ML estimates for possibly hypothetical materials (not calculations)

Q: What does ML-DD-r2SCANH give for BaSrF4 [No. 166]?
A: The estimated Eg is 11.26 eV.

Q: What does ML-DFT-HSE06 give for Ca2LuIrO6 [No. 148]?
A: The estimated Eg is 1.01 eV.

Task: estimate the ML-DFT-HSE06 result for PdRh5 [No. 148].
Answer: estimated Eg 0.00 eV

Task: estimate the ML-DFT-HSE06 result for Ag2Ga2Sn [P4/mbm].
Answer: estimated Eg 0.00 eV

Q: What does ML-DD-r2SCANH give for Cs2KLaF6 [No. 14]?
A: The estimated Eg is 11.23 eV.

Task: estimate the ML-DD-RSH-CAM with spin-orbit coupling result for Mg3Nb2O8 [No. 12].
Answer: estimated Eg 7.75 eV

Task: estimate the ML-DFT-HSE06 result for C5H10N2O8Zn [P-1].
Answer: estimated Eg 4.90 eV

Q: What does ML-HSE06+D3 give for Cu4P3Se4 [No. 2]?
A: The estimated Eg is 1.71 eV.

Task: estimate the ML-DD-r2SCANH with spin-orbit coupling result for BaPbV2O7 [No. 14].
Answer: estimated Eg 5.09 eV

Q: What does ML-DFT-HSE06 give for Mg2Fe6GeW3O16 [Imma]?
A: The estimated Eg is 1.65 eV.

Task: estimate the ML-HSE06+D3 result for OsBr2Cl2 [No. 10].
Answer: estimated Eg 1.62 eV

Q: What does ML-DFT-HSE06 give for C15H16F3SrS4 [No. 2]?
A: The estimated Eg is 2.12 eV.

Q: What does ML-DFT-HSE06 give for AgLi2P9 [No. 1]?
A: The estimated Eg is 1.85 eV.

Task: estimate the ML-DFT-HSE06 result for Cs7KRbNa3Bi4 [No. 33].
Answer: estimated Eg 0.78 eV

Task: estimate the ML-DFT-HSE06 result for Ba3(P2S6)S [No. 173].
Answer: estimated Eg 3.42 eV

Q: What does ML-DFT-HSE06 give for Zn4Mn3Pt3O16 [No. 155]?
A: The estimated Eg is 2.81 eV.

Task: estimate the ML-DFT-HSE06 result for Rb3TiBr4F2 [No. 139].
Answer: estimated Eg 3.21 eV

Task: estimate the ML-DFT-HSE06 result for Sr8LiTl2Te6Au [No. 7].
Answer: estimated Eg 0.86 eV

Q: What does ML-DFT-HSE06 give for Sr12Ti3Se16(SeH)4 [P21212]?
A: The estimated Eg is 2.06 eV.

Q: What does ML-DFT-HSE06 give for Rb2PbLi2Cl6 [No. 12]?
A: The estimated Eg is 5.00 eV.

Task: estimate the ML-DFT-HSE06 result for RbSi2As3 [No. 15].
Answer: estimated Eg 1.36 eV

Q: What does ML-DFT-HSE06 give for HfCu4Au [No. 216]?
A: The estimated Eg is 0.00 eV.

Task: estimate the ML-DFT-HSE06 result for Ba4ZrO6 [R-3c].
Answer: estimated Eg 4.59 eV

Q: What does ML-DFT-HSE06 give for Li2CuZnF8 [Cmmm]?
A: The estimated Eg is 1.24 eV.